Machine-learning estimates, not calculations

| formula | case | functional | remark | transition level below conduction band (+1/0) [eV] |
|---|---|---|---|---|
| m-HfO2 | interstitial Li atom paired with substitutional Nb on the Hf site at nearest-neighbour distance | ML-HSE06 | shallow levels aren't counted | 1.54 |